Machine-learning estimates for possibly hypothetical materials:

| formula | functional | remark | Young's modulus [GPa] |
|---|---|---|---|
| amorphous Lu63Al34P3 oxide | ML-r²SCAN+rVV10 | a learned potential made the glass | 122 |
| amorphous La46Bi45Hf9 oxide | ML-r²SCAN+rVV10 | a learned potential made the glass | 58 |
| non-crystalline Si₀.₇₆Mg₀.₂₄OxNy (N/(N+O) = 0.38) | ML-r²SCAN+rVV10 | a learned potential made the glass | 137 |
| a-B₂₂Co₁₉Fe₅₉ | ML-r2SCAN | a learned potential made the glass; the modulus is about 15% above a fully relaxed glass's | 183 |
| non-crystalline B₀.₄N₀.₃₃H₀.₂₇ (2.308 g/cc) | ML-r²SCAN+rVV10 | a learned potential made the glass | 247 |
| non-crystalline As₁₉Te₇₈Zr₃ | ML-r²SCAN+rVV10 | a learned potential made the glass | 19.2 |
| non-crystalline Ge₄₆S₃₈Si₁₆ | ML-r²SCAN+rVV10 | a learned potential made the glass | 44.6 |
| a-Hf₁₇Ni₁₈Ta₆₅ | ML-r2SCAN | a learned potential made the glass; the modulus is about 15% above a fully relaxed glass's | 124 |